Q: What does ML-r2SCAN meta-GGA give for SrNiSn2Sb2Pt4 [P21/m]?
A: The sunlight absorbed by an opaque piece is 40.3 %.

Task: estimate the ML-r2SCAN meta-GGA result for Sc2NbC3 [C2/m].
Answer: sunlight absorbed by an opaque piece 48.0 %

Q: What does ML-r2SCAN meta-GGA give for Y3AlN2 [P63/mmc]?
A: The sunlight absorbed by an opaque piece is 52.0 %.

Task: estimate the ML-r2SCAN meta-GGA result for La2Cr3Fe3CuGe7 [Imm2].
Answer: sunlight absorbed by an opaque piece 47.9 %

Task: estimate the ML-r2SCAN meta-GGA result for Ge8RuAg2 [C2/m].
Answer: sunlight absorbed by an opaque piece 45.8 %

Q: What does ML-r2SCAN meta-GGA give for Pu10In3Ge3Se2 [P-1]?
A: The sunlight absorbed by an opaque piece is 48.6 %.

Q: What does ML-r2SCAN meta-GGA give for RhSc3 [Pmm2]?
A: The sunlight absorbed by an opaque piece is 45.9 %.

Q: What does ML-r2SCAN+U give for RbTl3Cl9 [P6/mmm]?
A: The sunlight absorbed by an opaque piece is 76.6 %.

Q: What does ML-r2SCAN meta-GGA give for Au4In2Bi3 [C2/m]?
A: The sunlight absorbed by an opaque piece is 23.2 %.

Task: estimate the ML-r2SCAN+rVV10 result for RaZrMnSe6 [R-3].
Answer: sunlight absorbed by an opaque piece 68.6 %

Q: What does ML-r2SCAN meta-GGA give for AgTa2O6 [P4/mmm]?
A: The sunlight absorbed by an opaque piece is 79.8 %.

Task: estimate the ML-r2SCAN meta-GGA result for LaRhGe2 [Cmcm].
Answer: sunlight absorbed by an opaque piece 45.4 %

Q: What does ML-r2SCAN meta-GGA give for Mg4Sc4SiGePd10 [Amm2]?
A: The sunlight absorbed by an opaque piece is 39.4 %.

Q: What does ML-r2SCAN meta-GGA give for Zr3Cu3Si [C2/m]?
A: The sunlight absorbed by an opaque piece is 43.0 %.

Task: estimate the ML-r2SCAN+rVV10 result for ZrMnTe2O2 [R3m].
Answer: sunlight absorbed by an opaque piece 59.9 %

Q: What does ML-r2SCAN meta-GGA give for La2Zr4Cr3Pd15 [P3m1]?
A: The sunlight absorbed by an opaque piece is 42.8 %.

Q: What does ML-r2SCAN meta-GGA give for NiPdCu4 [P4/mmm]?
A: The sunlight absorbed by an opaque piece is 31.3 %.

Q: What does ML-r2SCAN meta-GGA give for NiCo3 [Pmmn]?
A: The sunlight absorbed by an opaque piece is 30.5 %.

Task: estimate the ML-r2SCAN meta-GGA result for Ca2VPt3Si4 [P-4m2].
Answer: sunlight absorbed by an opaque piece 43.4 %

Q: What does ML-r2SCAN meta-GGA give for ScHfCS [P-3m1]?
A: The sunlight absorbed by an opaque piece is 59.0 %.

Task: estimate the ML-r2SCAN meta-GGA result for NiIn3 [P4/mmm].
Answer: sunlight absorbed by an opaque piece 29.0 %

Q: What does ML-r2SCAN meta-GGA give for Ba2Zn3SnGe4 [P-4m2]?
A: The sunlight absorbed by an opaque piece is 40.5 %.

Q: What does ML-r2SCAN meta-GGA give for Zr2InBi3 [P-4m2]?
A: The sunlight absorbed by an opaque piece is 47.2 %.

Q: What does ML-r2SCAN meta-GGA give for Y3Al2IrPd3 [P-62m]?
A: The sunlight absorbed by an opaque piece is 41.6 %.

Q: What does ML-r2SCAN+rVV10 give for HfGe4Bi5 [P-3m1]?
A: The sunlight absorbed by an opaque piece is 34.9 %.

Task: estimate the ML-r2SCAN meta-GGA result for Cu2Au4TiIn [R-3m].
Answer: sunlight absorbed by an opaque piece 38.6 %

Task: estimate the ML-r2SCAN meta-GGA result for La8Ag2Al [Imm2].
Answer: sunlight absorbed by an opaque piece 32.6 %

Task: estimate the ML-r2SCAN meta-GGA result for Sr2RhPtSn4 [Cm].
Answer: sunlight absorbed by an opaque piece 46.3 %

Q: What does ML-r2SCAN meta-GGA give for Ca2AgGe2Si [Fmmm]?
A: The sunlight absorbed by an opaque piece is 56.6 %.

Task: estimate the ML-r2SCAN meta-GGA result for BiSn2 [Cmmm].
Answer: sunlight absorbed by an opaque piece 14.5 %

Q: What does ML-r2SCAN meta-GGA give for Co5Al3 [Cmmm]?
A: The sunlight absorbed by an opaque piece is 41.6 %.

Q: What does ML-r2SCAN meta-GGA give for LaRh6Ge3Sb [P-6m2]?
A: The sunlight absorbed by an opaque piece is 45.8 %.